crystal & functional & remark & ΔEc (Tm0.5Zn0.5O0.91N0.23 relative to Si) [eV] \\
\hline
interface between a-Tm0.5Zn0.5O0.91N0.23 and Si & ML-r²SCAN with hybrid band edges & a learned potential made the glass; this method failed a lab check; 4f levels left out & 0.43 \\